At the ML-DFT (r2SCAN) level, Zn<sub>3</sub>CuBa<sub>2</sub>Ge<sub>4</sub> [#115] shows a bulk modulus of 62 GPa.

According to ML-DFT (r2SCAN), Zr<sub>3</sub>VSn<sub>2</sub>Ge<sub>2</sub>Au<sub>8</sub> [#166] has a shear modulus of 29 GPa.

According to ML-r²SCAN+rVV10, non-crystalline Si<sub>0.53</sub>Ti<sub>0.47</sub>O<sub>2</sub> (remark: a learned potential made the glass) has a Young's modulus of 71 GPa.

According to ML-DD-RSH-CAM, C incorporated on the Bi sublattice in BiSbTe<sub>3</sub> [#160] (remark: further charges may be stable) has a transition level above valence band (0/-1) of 0.0 eV.

At the ML-DFT (r2SCAN) level, β-ZnP<sub>2</sub>O<sub>6</sub> shows a hole mass of 7 m_e.

At the ML-r²SCAN+rVV10 level, Nb<sub>3</sub>Zr<sub>6</sub>YSe<sub>9</sub>O<sub>9</sub> [#2] shows a predicted band gap of 0.2 eV.

According to ML-r²SCAN with HSE06 band edges, Sb incorporated on the Bi sublattice in monoclinic Ti<sub>3</sub>Bi<sub>4</sub>O<sub>12</sub> (at the defect's most favorable μ limit) (remark: further charges may be stable) has a formation energy with Fermi level in mid gap of 0.8 eV.

At the ML-r²SCAN+rVV10 level, Sr<sub>2</sub>CsNH<sub>2</sub> [#164] shows a bulk modulus of 28 GPa.